Properties predicted by machine learning for real and hypothetical materials.

We ran ML-DFT (r2SCAN) on the (11-20) surface of PaVSiO6 (P312) and found that its valence band maximum below the vacuum level is 5.00 eV.
We ran ML-r²SCAN+rVV10 with HSE06 band edges on a tetragonal ZrS(001)/cubic PtP2(100) stack (remark: this method failed a lab check) and found that its ΦBn is 0.96 eV.